Estimated by a model fitted to DFT

Formula & System & Method & Binding energy (positive if they attract) (C_Si(0) + Cr_i(+2) → C_Si–Cr_i(+2)) [eV] \\
\hline
4H-SiC & C_Si substitutional defect next to the Cr interstitial & estimated HSE06 & 1.63 \\